Surrogate-model predictions

Calculations on vacancy-assisted diffusion of substitutional As on O sites in yttrium sesquioxide in Ia-3 (bixbyite, 3+ charge state) with ML-estimated HSE yield a migration barrier of 2.08 eV.

Calculations on vacancy-assisted diffusion of substitutional Si on O sites in lithium metatantalate in R3c (rhombohedral, 2+ charge state) with ML-predicted r²SCAN yield a migration barrier of 2.3 eV.

Calculations on S_i diffusion in calcium difluoride in Fm-3m (fluorite-type, 2+ charge state) with ML-predicted r²SCAN yield a migration barrier of 1.33 eV.

Calculations on Cr migration by the interstitial mechanism in Si in Fd-3m (diamond-cubic, charge 0) with surrogate HSE yield a migration barrier of 1 eV.

With ML-predicted HSE, we obtain for Se_i diffusion in aluminium nitride (2+ charge state) a migration barrier of 1.68 eV.

With ML-estimated HSE, we obtain for vacancy-assisted diffusion of substitutional Hf on Ga sites in gallium(III) antimonide (4+ charge state) a migration barrier of 1.95 eV.

Calculations on Hf migration by the interstitial mechanism in Si3N4 in P63/m (β-phase, charge +1) with surrogate HSE yield a migration barrier of 0.94 eV.

With estimated HSE, we obtain for I_i diffusion in boron nitride in P6_3/mmc (hexagonal, 1- charge state) a migration barrier of 0.35 eV.

With ML-r²SCAN, we obtain for vacancy-assisted diffusion of substitutional W on Al sites in aluminum(III) oxide in R-3c (corundum, 2- charge state) a migration barrier of 2.84 eV.

With ML-estimated HSE, we obtain for Mg migration by the interstitial mechanism in SiC in F-43m (3C, charge +2) a migration barrier of 2.57 eV.

Calculations on vacancy-assisted diffusion of substitutional Re on Hf sites in hafnium(IV) oxide in Pca2_1 (polar orthorhombic, 3- charge state) with ML-predicted r²SCAN yield a migration barrier of 3.02 eV.

Calculations on H_i diffusion in tin(II) oxide in P4/nmm (tetragonal, 1- charge state) with ML-r²SCAN yield a migration barrier of 0.56 eV.

With ML-HSE, we obtain for N_i diffusion in zirconium(IV) oxide in P2_1/c (monoclinic, 1- charge state) a migration barrier of 2.06 eV.

Calculations on As_i diffusion in carbon in Fd-3m (diamond-cubic, 3+ charge state) with surrogate HSE yield a migration barrier of 3.26 eV.

With ML-estimated HSE, we obtain for Mo_i diffusion in germanium (3+ charge state) a migration barrier of 1.41 eV.

Calculations on vacancy-assisted diffusion of substitutional Te on O sites in germanium(IV) oxide in P3_121 (α-quartz, neutral charge state) with ML-r²SCAN yield a migration barrier of 3.6 eV.

With estimated r²SCAN, we obtain for Ba migration by the interstitial mechanism in Si2N2O in Cmc21 (orthorhombic, charge +2) a migration barrier of 1.34 eV.

Calculations on Mn_i diffusion in yttrium oxide fluoride in R-3m (rhombohedral, 2+ charge state) with estimated r²SCAN yield a migration barrier of 2.04 eV.

Calculations on Ge migration by the vacancy mechanism in ZnO in P63mc (wurtzite, on Zn's site, paired with a vacancy of Zn, charge 0) with ML-r²SCAN yield a migration barrier of 1.7 eV.

Calculations on Ti_i diffusion in magnesium monoxide (neutral charge state) with ML-estimated r²SCAN yield a migration barrier of 0.62 eV.

With surrogate r²SCAN, we obtain for Cd_i diffusion in gallium sesquioxide in C2/m (β-phase, 2+ charge state) a migration barrier of 0.54 eV.

With estimated r²SCAN, we obtain for Br_i diffusion in yttrium aluminium garnet in Ia-3d (garnet, 1- charge state) a migration barrier of 1.1 eV.

Calculations on S_i diffusion in cadmium(II) telluride (2- charge state) with estimated r²SCAN yield a migration barrier of 1.07 eV.

With ML-estimated r²SCAN, we obtain for Pt_i diffusion in InGaAs2 in P-4m2 (ordered zinc-blende, neutral charge state) a migration barrier of 0.49 eV.